Surrogate-model predictions

compound	method	remark	work of separation [J/m²]
F-43m AlAs(110) on Fm-3m LiBr(100)	ML-estimated r²SCAN+rVV10	-	0.39
fluorite-type NiSi2 (111) on a C40 NbGe2 (0001) substrate	ML-estimated r²SCAN+rVV10	-	2.4
Fm-3m Ag(111) on R-3 CaPtF6(01-12)	ML-estimated r²SCAN+rVV10	this method failed a lab check: work of separation	0.76
Pm-3m SrHg(110) on P63/mmc Be(0001)	ML-estimated r²SCAN+rVV10	-	1.87
tetragonal Co2B (110) on a cubic Na2Se (111) substrate	ML-estimated r²SCAN+rVV10	this method failed a lab check: work of separation	0.89
tetragonal TiAl (101) on an AlB2-type ThNi2 (0001) substrate	ML-estimated r²SCAN+rVV10	-	4.07
cubic TiIr3 (111) on an orthorhombic Mo2C (010) substrate	ML-estimated r²SCAN+rVV10	-	5.17
rock-salt TbTe (100) on an orthorhombic RuSb2 (010) substrate	ML-estimated r²SCAN+rVV10	this method failed a lab check: work of separation	1.21
rhombohedral Bi4Se3 (0001) on a chalcopyrite AgAlTe2 (101) substrate	ML-estimated r²SCAN+rVV10	this method failed a lab check: work of separation	0.32
La (111)/W2C (101)	ML-estimated r²SCAN+rVV10	this method has passed no lab check, and failed one on pairs that react	3.24
TaN (11-20) [P-6m2] on a tetragonal Nb5Si3 (101) substrate	ML-estimated r²SCAN+rVV10	-	4.54
tetragonal TaAs (101) on a cubic CsF (110) substrate	ML-estimated r²SCAN+rVV10	this method failed a lab check: work of separation	0.3